Estimates, from a fitted model

compound | ML-estimated fundamental band gap [electronvolts]
Tl0.03Ag6.97P3S11 = 2.55
Nd4Te3O4 [Amm2] = 1.60
Rb0.99K0.01PPbS4 = 2.58
Tl5Pb2I4Cl5 = 2.66
K2Na18Gd2Zn3S16 = 3.22
Ba5Li2Te1.8W1.2O15 = 3.63
Ba3Bi0.5Al1.5TeO9 = 3.21
NaZnAsO4 = 4.59